Machine-learning estimates, not calculations

Ni2B (110) [I4/mcm]/Cs2S3 (110) [Cmc21] interface | ML-r2SCAN+rVV10 (remark: this method failed a lab check: work of separation) | work of separation: 0.95 J/m²
Fm-3m YH2(110) on I-42d MgGeP2(100) | ML-r2SCAN+rVV10 (remark: this method failed a lab check: work of separation) | work of separation: 2.05 J/m²
Ti5Si3 (0001) [P63/mcm]/NiSi2 (111) [Fm-3m] interface | ML-r2SCAN+rVV10 | work of separation: 3.22 J/m²
P63/mmc Ti2InN(0001) on Fm-3m Co2MnGa(111) | ML-r2SCAN+rVV10 | work of separation: 5.19 J/m²
Zr (10-10) [P63/mmc]/Nb3Pt (110) [Pm-3n] interface | ML-r2SCAN+rVV10 | work of separation: 4.34 J/m²
Pm-3m Sr3SnO(100) on P-3m1 Ag2F(10-10) | ML-r2SCAN+rVV10 | work of separation: 2.75 J/m²
Sr2NI (0001) [R-3m]/Tl2PtCl6 (111) [Fm-3m] interface | ML-r2SCAN+rVV10 | work of separation: 0.18 J/m²
Ti6O (10-10) [P-31c]/ZnWO4 (010) [P2/c] interface | ML-r2SCAN+rVV10 (remark: this method failed a lab check: work of separation) | work of separation: 2.89 J/m²